Rough figures, taken from calculations and perturbed at random

Task: estimate the approximate HSE06 result for the nearest-neighbour configuration of a single O vacancy and Mg on the Hf sublattice in polar orthorhombic HfO2 (remark: the host may rearrange around Mg_Hf–v_O(+2)).
Answer: ε(+2/0) above the valence band maximum 0.96 eV

Task: estimate the approximate HSE06 result for Sc on Si's site next to vanadium (V, which isn't a vacancy) on Si's site in 4H-SiC (P63mc).
Answer: E_bind (energy released on pairing) for (Sc_Si-vanadium_Si)⁻¹ from Sc_Si⁻¹ + vanadium_Si⁰ 0.69 eV

Task: estimate the approximate HSE06 result for an O vacancy beside a Si atom occupying an Al site in theta-Al2O3 (remark: Si_Al–v_O(-4) can rearrange into a lower defect; some electrons of Si_Al–v_O(-4) may be the host's own; Si_Al–v_O(-4) may not be converged).
Answer: binding energy when E_F lies at the conduction band's bottom 1.56 eV